Estimated by a model fitted to DFT

Calculations on Pm$\bar{3}$m ThRh$_3$ (111) with an Im$\bar{3}$m Na (100) overlayer with surrogate r2SCAN+rVV10 yield a work of separation of 1.33 J/m².